2L-TaPt2Te3 was studied in ML-r2SCAN+rVV10 (remark: this method failed a lab check), where its work of separation W_sep equals 0.380 J m⁻².
2L-La2PBr2 was studied in ML-r2SCAN+rVV10 (remark: this method failed a lab check), where its work of separation W_sep equals 0.203 J m⁻².
Within ML-r2SCAN+rVV10, 2L-PbF4 (remark: this method failed a lab check) is found to have a work of separation W_sep of 0.437 J m⁻².
Within ML-r2SCAN+rVV10, bilayer FeBr2 (remark: this method failed a lab check) is found to have a work of separation W_sep of 0.214 J m⁻².
Within ML-r2SCAN+rVV10, 2L-ScAgP2Se6 (remark: this method failed a lab check) is found to have a work of separation W_sep of 0.253 J m⁻².
Within ML-r2SCAN+rVV10, the LuSb(OH)2 bilayer (space group No. 62) (remark: this method failed a lab check) is found to have a work of separation W_sep of 0.520 J m⁻².
2L-TaNiSe4 was studied in ML-r2SCAN+rVV10 (remark: this method failed a lab check), where its work of separation W_sep equals 0.351 J m⁻².
Within ML-r2SCAN+rVV10, 2L-BiS2 (remark: this method failed a lab check) is found to have a work of separation W_sep of 0.374 J m⁻².
Within ML-r2SCAN+rVV10, 2L-SnP2S6 (remark: this method failed a lab check) is found to have a work of separation W_sep of 0.245 J m⁻².
bilayer YPS4 was studied in ML-r2SCAN+rVV10 (remark: this method failed a lab check), where its work of separation W_sep equals 0.217 J m⁻².
Within ML-r2SCAN+rVV10, 2L-PdF4 (remark: this method failed a lab check) is found to have a work of separation W_sep of 0.310 J m⁻².
Within ML-r2SCAN+rVV10, 2L-V2GaS2 (remark: this method failed a lab check) is found to have a work of separation W_sep of 0.404 J m⁻².
Within ML-r2SCAN+rVV10, 2L-TaSe2Cl2 (remark: this method failed a lab check) is found to have a work of separation W_sep of 0.234 J m⁻².
2L-FeO2N2Si2 was studied in ML-r2SCAN+rVV10 (remark: this method failed a lab check), where its work of separation W_sep equals 0.298 J m⁻².
Within ML-r2SCAN+rVV10, 2L-NbO2I (remark: this method failed a lab check) is found to have a work of separation W_sep of 0.267 J m⁻².
Within ML-r2SCAN+rVV10, 2L-VTe2Se (remark: this method failed a lab check) is found to have a work of separation W_sep of 0.379 J m⁻².
Within ML-r2SCAN+rVV10, 2L-VOBr2 (remark: this method failed a lab check) is found to have a work of separation W_sep of 0.235 J m⁻².
Within ML-r2SCAN+rVV10, 2L-SrHCl (remark: this method failed a lab check) is found to have a work of separation W_sep of 0.374 J m⁻².
2L-VNi2O3 was studied in ML-r2SCAN+rVV10 (remark: this method failed a lab check), where its work of separation W_sep equals 0.465 J m⁻².
Within ML-r2SCAN+rVV10, 2L-Sb2SeS2 (remark: this method failed a lab check) is found to have a work of separation W_sep of 0.287 J m⁻².
2L-TaCo2Te3 was studied in ML-r2SCAN+rVV10 (remark: this method failed a lab check), where its work of separation W_sep equals 0.346 J m⁻².
Within ML-r2SCAN+rVV10, 2L-CaGa2N2H10 (remark: this method failed a lab check) is found to have a work of separation W_sep of 0.303 J m⁻².
Within ML-r2SCAN+rVV10, bilayer ZrBr (remark: this method failed a lab check) is found to have a work of separation W_sep of 0.277 J m⁻².
Within ML-r2SCAN+rVV10, bilayer TaLaTe4 (remark: this method failed a lab check) is found to have a work of separation W_sep of 0.308 J m⁻².
Within ML-r2SCAN+rVV10, 2L-CoS (remark: this method failed a lab check) is found to have a work of separation W_sep of 0.412 J m⁻².
2L-ScBr3 was studied in ML-r2SCAN+rVV10 (remark: this method failed a lab check), where its work of separation W_sep equals 0.179 J m⁻².
bilayer MoNCl3 was studied in ML-r2SCAN+rVV10 (remark: this method failed a lab check), where its work of separation W_sep equals 0.161 J m⁻².
Within ML-r2SCAN+rVV10, 2L-CrGaTe4 (remark: this method failed a lab check) is found to have a work of separation W_sep of 0.369 J m⁻².
2L-CrSe2 was studied in ML-r2SCAN+rVV10 (remark: this method failed a lab check), where its work of separation W_sep equals 0.441 J m⁻².
Within ML-r2SCAN+rVV10, 2L-PuCI (remark: this method failed a lab check) is found to have a work of separation W_sep of 0.271 J m⁻².
bilayer TiCu2S4 was studied in ML-r2SCAN+rVV10 (remark: this method failed a lab check), where its work of separation W_sep equals 0.369 J m⁻².
Within ML-r2SCAN+rVV10, bilayer NbRhSe4 (remark: this method failed a lab check) is found to have a work of separation W_sep of 0.354 J m⁻².